Surrogate-model predictions for materials that may not exist (not first-principles results)

formula, space group, method, remark, highest-frequency Γ mode without LO–TO splitting [cm^-1]
trigonal W2MoTe2Se4, #156, ML-r2SCAN+rVV10, without LO-TO splitting, 319
tetragonal magnesium hafnium nitride (MgHfN2), #141, ML-r²SCAN, without LO-TO splitting, 570
monoclinic calcium rhodium vanadium oxide (Ca2RhVO6), #14, ML-r2SCAN+U, without LO-TO splitting, 753
Na2ZnPtO4, P2/c, ML-r2SCAN0, without LO-TO splitting, 623
tetragonal C8H8Cl2CaN4, #98, ML-r2SCAN+rVV10, without LO-TO splitting, 3394
monoclinic cadmium manganese gallium sulfide (CdMnGa4S8), #7, ML-r²SCAN, without LO-TO splitting, 385
triclinic SrMn2Fe2P6O21, #2, ML-r2SCAN+U, without LO-TO splitting, 1241
hexagonal Ti6FeGa2 intermetallic, #189, ML-r²SCAN, without LO-TO splitting, 297